yeah Zr3Al2B2N3 has an ML-estimated Young's modulus of 325 gigapascals